Machine-learning estimates for real and hypothetical materials (not calculations).

With ML-r2SCAN+rVV10, we obtain for a Ta (110)/Y₂SiO₅ (001) stack (remark: this method failed a lab check) a work of interfacial separation per unit area of 1.5 J m-2.
With ML-r2SCAN+rVV10, we obtain for Sc(0001) on LaAlO3(10−14) (rhombohedral perovskite structure) (remark: this method failed a lab check) a work of interfacial separation per unit area of 2.1 J m-2.
With ML-r2SCAN+rVV10, we obtain for an Al (111)/VN (110) stack (remark: this method failed a lab check) a work of interfacial separation per unit area of 2.9 J m-2.
With ML-r2SCAN+rVV10, we obtain for a CuAu (101)/TiC (001) stack (remark: this method failed a lab check) a work of interfacial separation per unit area of 2.1 J m-2.
With ML-r2SCAN+rVV10, we obtain for Li(110) on OsB2(110) (ruthenium diboride structure) (remark: this method failed a lab check) a work of interfacial separation per unit area of 2.9 J m-2.
Calculations on a Rh (001)/HfSi (210) stack with ML-r2SCAN+rVV10 (remark: this method failed a lab check) yield a work of interfacial separation per unit area of 5.1 J m-2.
With ML-r2SCAN+rVV10, we obtain for a CuZn (110)/anatase-type TiO₂ (101) stack (remark: this method failed a lab check) a work of interfacial separation per unit area of 0.7 J m-2.
With ML-r2SCAN+rVV10, we obtain for a Li (110)/TiSi-terminated Ti₅Si₃ (101̄1) stack (remark: this method failed a lab check) a work of interfacial separation per unit area of 1.9 J m-2.
With ML-r2SCAN+rVV10, we obtain for an Ag (001)/MoC (101̄0) stack (remark: this method failed a lab check) a work of interfacial separation per unit area of 2.4 J m-2.
With ML-r2SCAN+rVV10, we obtain for an Ag (001)/SrMoO₄ (112) stack (remark: this method failed a lab check) a work of interfacial separation per unit area of 0.6 J m-2.
Calculations on Cu(111) on Li2SiO3(100) (lithium metasilicate structure) with ML-r2SCAN+rVV10 (remark: this method failed a lab check) yield a work of interfacial separation per unit area of 0.5 J m-2.
With ML-r2SCAN+rVV10, we obtain for a Bi (0001)/Mo-terminated MoB₂ (0001) stack (remark: this method failed a lab check) a work of interfacial separation per unit area of 1.8 J m-2.
With ML-r2SCAN+rVV10, we obtain for a Cu (001)/NaF (001) stack (remark: this method failed a lab check) a work of interfacial separation per unit area of 0.4 J m-2.
With ML-r2SCAN+rVV10, we obtain for a Sb (0001)/corundum-type Al₂O₃ (011̄2) stack (remark: this method failed a lab check) a work of interfacial separation per unit area of 0.4 J m-2.
Calculations on Tl(0001) on GeO2(100) (rutile structure) with ML-r2SCAN+rVV10 (remark: this method failed a lab check) yield a work of interfacial separation per unit area of 0.5 J m-2.
With ML-r2SCAN+rVV10, we obtain for a CuAu (101)/AlN (112̄0) stack (remark: this method failed a lab check) a work of interfacial separation per unit area of 1.6 J m-2.
Calculations on Mo(110) on S-ended Ti2SC(0001) (211 MAX structure) with ML-r2SCAN+rVV10 (remark: this method failed a lab check) yield a work of interfacial separation per unit area of 3.2 J m-2.
Calculations on a Pd (001)/MgWO₄ (010) stack with ML-r2SCAN+rVV10 (remark: this method failed a lab check) yield a work of interfacial separation per unit area of 0.9 J m-2.
Calculations on a Ru (0001)/TaB (111) stack with ML-r2SCAN+rVV10 (remark: this method failed a lab check) yield a work of interfacial separation per unit area of 5.3 J m-2.
With ML-r2SCAN+rVV10, we obtain for a Cr (110)/BaWO₄ (001) stack (remark: this method failed a lab check) a work of interfacial separation per unit area of 1.3 J m-2.
Calculations on Pt3Sn(111) on MoC(10−11) (tungsten carbide structure) with ML-r2SCAN+rVV10 (remark: this method failed a lab check) yield a work of interfacial separation per unit area of 3.6 J m-2.
With ML-r2SCAN+rVV10, we obtain for a Ti (0001)/Y₂SiO₅ (1̄11) stack (remark: this method failed a lab check) a work of interfacial separation per unit area of 2.0 J m-2.
With ML-r2SCAN+rVV10, we obtain for a Pt (111)/Ti-terminated Ti₃SiC₂ (0001) stack (remark: this method failed a lab check) a work of interfacial separation per unit area of 6.1 J m-2.
With ML-r2SCAN+rVV10, we obtain for a Pb (111)/SnO₂ (110) stack (remark: this method failed a lab check) a work of interfacial separation per unit area of 1.1 J m-2.